Ga10N10Nb5Th6Zr9 [I-4m2, No. 119] | ML-r²SCAN | localised surface plasmon Q factor (−ε1/ε2) for 633 nm light 0.01